Within ML-DFT-HSE06, amorphous MgO-Al2O3-SiO2 (20.5 mol% Al2O3 and 15.7 mol% SiO2, balance MgO) (remark: a learned potential made the glass) is found to have an estimated electronic gap counting tail states of 4.86 eV.